{"compound": "ZrB₂", "space_group": "P6₄22, no. 181", "method": "ML-PBEsol+SOC", "electrical resistivity at 300 K [μΩ cm]": 8.8}
{"compound": "amorphous La52As42Ta6 oxynitride with 14% N", "method": "ML-r2SCAN", "remark": "a learned potential made the glass", "formation energy [eV atom⁻¹]": -2.72}
{"compound": "aluminum containing dissolved magnesium at 550 kelvin", "method": "ML-r2SCAN", "segregation free energy at grain boundaries (ΔF_seg) [eV]": -0.32}
{"compound": "Ni₃Zr/a-HfO₂ stack, interfacial oxygen 2 nm⁻²", "method": "ML-r2SCAN", "remark": "a learned potential made the glass", "work of separation with slabs frozen at the interface geometry [J/m^2]": 3.42}
{"compound": "S₀.₆₁Ga₀.₁₄As₀.₁₄Te₀.₁₁ glass", "method": "ML-r2SCAN+D3", "remark": "a learned potential made the glass", "predicted energy gap excluding band tails [eV]": 1.41}
{"compound": "rhombohedral LaAlO₃(011̄2)/BaF₂(110)", "method": "ML-r2SCAN+rVV10 with HSE06 band edges", "VBO (film − the substrate) [eV]": 3.87}
{"compound": "Ag(100) contact to CaH₂(001), coincidence cell 3", "method": "ML-r2SCAN+rVV10 with HSE06 band edges", "remark": "this method failed a lab check", "electron injection barrier [eV]": 1.39}
{"compound": "NaLi₂TlF₆", "space_group": "R3, no. 146", "method": "ML-r2SCAN", "hole eff. mass [m_e]": 12.8}
{"compound": "C₁₅H₁₀N₄", "space_group": "P1̄, no. 2", "system": "N-on-H antisite, under the most favorable growth conditions for the defect", "method": "ML-r2SCAN with HSE06 band edges", "remark": "further charges may be stable", "E_form (E_F at midgap) [eV]": 0.34}
{"compound": "BaB₂Te₂S₆", "space_group": "P1̄, no. 2", "system": "temp. 300 K", "method": "ML-r2SCAN", "isotopically pure lattice thermal conductivity [W m⁻¹ K⁻¹]": 0.80}
{"compound": "KMnSbS3", "space_group": "C2/c", "system": "(111) surface, from the bulk band edges", "method": "ML-r2SCAN+rVV10", "valence band maximum below the vacuum level [eV]": 4.47}
{"compound": "TiPdGe/AlN(0001) Schottky contact", "method": "ML-r2SCAN", "γ_int [J/m^2]": 1.85}
{"compound": "Sr6BiAl(BO3)6", "space_group": "R-3", "method": "ML-r2SCAN", "shear modulus of elasticity [GPa]": 47.8}
{"compound": "HfMo₂/AlGaN₂(101̄0) Schottky contact", "method": "ML-r2SCAN", "γ_int [J/m^2]": 0.50}
{"compound": "K/N-terminated diamond(001) Schottky contact", "method": "ML-r2SCAN with HSE06 band edges", "remark": "this method failed a lab check", "electron injection barrier [eV]": 3.04}
{"compound": "Se₀.₆₅B₀.₂₄Ge₀.₁₁ glass", "method": "ML-r2SCAN", "remark": "a learned potential made the glass", "DC dielectric constant": 7.33}
{"compound": "PtPd₃S₆", "space_group": "R3, no. 146", "method": "ML-HSE06", "predicted E_gap [eV]": 0.06}
{"compound": "La₅O₄(SeO₃)₂Br₃(101̄) surface", "space_group": "C2/m, no. 12", "method": "ML-r2SCAN", "valence band maximum below the vacuum level [eV]": 6.32}
{"compound": "MnO₂", "space_group": "Pa3̄, no. 205", "method": "ML-r2SCAN", "optical dielectric constant calculated with r2SCAN": 11.8}
{"compound": "Sr₂BiGeSb₅", "space_group": "Cmc2₁, no. 36", "method": "ML-r2SCAN+rVV10", "Drude plasma frequency [eV]": 1.94}
{"compound": "Al₀.₇₅In₀.₂₅Ox glass", "method": "ML-r2SCAN+rVV10", "remark": "a learned potential made the glass", "tensile modulus [GPa]": 143}
{"compound": "CsZn₃HgBr₉", "space_group": "P2₁/m, no. 11", "method": "ML-r2SCAN+rVV10", "hole eff. mass [m_e]": 3.2}
{"compound": "Ca₂TiSnSi₂O₁₀", "space_group": "P1̄, no. 2", "system": "Ti-site Al, under the most favorable growth conditions for the defect", "method": "ML-r2SCAN with HSE06 band edges", "remark": "further charges may be stable", "E_form (E_F at midgap) [eV]": 0.53}
{"compound": "YLaAuIn", "space_group": "Ama2", "method": "ML-r2SCAN", "Drude plasma frequency [eV]": 2.78}
{"compound": "Pd₂CuZn₃", "space_group": "P4/mmm, no. 123", "method": "ML-r2SCAN", "Drude plasma frequency [eV]": 7.33}
{"compound": "CsHgAlF₆", "space_group": "Imma, no. 74", "method": "ML-r2SCAN", "predicted E_gap [eV]": 3.17}
{"compound": "Na₂S", "space_group": "P31m, no. 157", "system": "S-site F", "method": "ML-r2SCAN with HSE06 band edges", "remark": "further charges may be stable", "(+1/0) thermodynamic transition level above the valence band edge [eV]": 2.90}
{"compound": "bilayer PbI4O12", "method": "ML-r2SCAN+rVV10", "remark": "this method failed a lab check", "work of separation W_sep [J/m^2]": 0.693}
{"compound": "LaAl₀.₇₅Sc₀.₂₅O₃/K₀.₅Na₀.₅TaO₃ heterostructure, pseudomorphic on PbSnO₃(001)", "method": "an ML model of a dielectric-dependent hybrid+SOC", "remark": "this method failed a lab check", "CBO (second layer − the first layer) [eV]": -2.09}
{"compound": "amorphous Mg59La41 oxide", "method": "ML-r2SCAN", "remark": "a learned potential made the glass", "DC dielectric constant": 18.3}
{"compound": "CuMgPtO₄", "space_group": "Imma, no. 74", "method": "ML-r2SCAN", "hole eff. mass [m_e]": 3.17}
{"compound": "Cs9La2Al4In3O18", "space_group": "P-1", "method": "ML-r2SCAN", "hole eff. mass [m_e]": 14.8}